The (010) surface of Y2RuIrAl (Imm2) was studied in an ML model of the study of adsorption in HSE06 (starting from r²SCAN's structures), where its adsorption energy of CO by HSE06 equals -2.24 eV.
Within ML-RPBE, the (310) surface of Ni3Sn4 (C2/m) is found to have an adsorption energy of H by RPBE of -0.06 eV.
Lu2Rh3Al3 (11-23) (R32) was studied in ML-RPBE, where its adsorption energy of H by RPBE equals -0.51 eV.
Within ML-RPBE, ZrRhAl5 (112) (P4/mmm) is found to have an adsorption energy of H by RPBE of -0.54 eV.
CoIrSn2 (10-10) (P-3m1) was studied in ML-r2SCAN, where its adsorption energy of NH3 by r2SCAN equals -0.81 eV.
The (01-12) surface of Nd2MgSiO6 (R-3) was studied in an ML model of the study of adsorption in HSE06+D4 (starting from r²SCAN's structures), where its adsorption energy of H by HSE06+D4 equals 0.56 eV.
Within ML-r2SCAN, Fe3W3V2 (001) (P2/m) is found to have an adsorption energy of CO by r2SCAN of -2.35 eV.
Within ML-RPBE, Ca2Au2Si (100) (Immm) is found to have an adsorption energy of O by RPBE of -1.37 eV.
Within an ML model of the study of adsorption in HSE06+D4 (starting from r²SCAN's structures), the (100) surface of Zr3AlC3S (P4/nmm) is found to have an adsorption energy of N by HSE06+D4 of -1.18 eV.
LaRhSi (210) (Pnma) was studied in ML-RPBE, where its adsorption energy of OH by RPBE equals -1.35 eV.
Within ML-RPBE, the (010) surface of Mo5Be2Ge4 (Cmmm) is found to have an adsorption energy of OOH by RPBE of 3.27 eV.
Within an ML model of the study of adsorption in HSE06 (starting from r²SCAN's structures), Zr8C5O4 (11-2) (C2/m) is found to have an adsorption energy of H by HSE06 of -0.15 eV.